These calculated values have been blurred a little, so none is exact

At the approximate r2SCAN level, B migration by the interstitial mechanism in CoSi2 (Fm-3m) (fluorite-type) (remark: The final single points moved r2SCAN's barrier by -0.30 eV, so it depends on the k-points, or on which electronic state a run finds; In r2SCAN a form with the displaced host atom further from the guest, or the host further rearranged, lies up to 0.7 eV below the lowest compact form) shows an E_m (3D) of 2.04 eV.

According to approximate r2SCAN, F hopping between interstitial positions in gallium phosphide (F-43m) (zinc-blende, 1- charge state) has an E_m (3D) of 0.77 eV.

According to approximate r2SCAN, In migration by the interstitial mechanism in BAs (F-43m) (zinc-blende, charge +1) (remark: In r2SCAN another form that isn't compact lies up to 0.4 eV below the one that the barrier counts from) has a migration barrier at least along [1 0 0] of 2.17 eV.

According to approximate r2SCAN, F hopping between interstitial positions in silver (Fm-3m) (fcc) has an E_m (3D) of 0.7 eV.

According to approximate r2SCAN, Mo hopping between interstitial positions in boron nitride (P63/mmc) (hexagonal, 2+ charge state, unpaired electrons: 2) has a barrier to migration along the (0 0 1) plane of 1.66 eV.

At the approximate r2SCAN level, vacancy-assisted diffusion of substitutional Al on Zn sites in zinc sulfide (F-43m) (zinc-blende, 1- charge state) shows an E_m (3D) of 1.89 eV.

At the approximate HSE06 level, Ge migration by the interstitial mechanism in SnO2 (P42/mnm) (rutile, charge +4) shows a [0 0 1] migration barrier of 0.08 eV.